| Compound | Space group | Case | Functional | Remark | Defect formation energy with E_F halfway between the VBM and CBM [eV] |
|---|---|---|---|---|---|
| BaSe | #19 | Ba on the Se site, optimal growth conditions for forming the defect | ML-r²SCAN+rVV10 with HSE06 band edges | further charges may be stable | 1.54 |
| Rh2O3(II)-type Ga2O3 | - | Ge on the Ga site, optimal growth conditions for forming the defect | ML-r²SCAN with HSE06 band edges | further charges may be stable | -0.38 |
| Li11TiAs5 | Cm | Ti vacancy, in the growth that favours it most | ML-r²SCAN+rVV10 with HSE06 band edges | further charges may be stable | 1.61 |
| PbIn2Cr6Zn4S18 | #123 | S on the Cr site, optimal growth conditions for forming the defect | ML-r²SCAN with HSE06 band edges | further charges may be stable | 2.38 |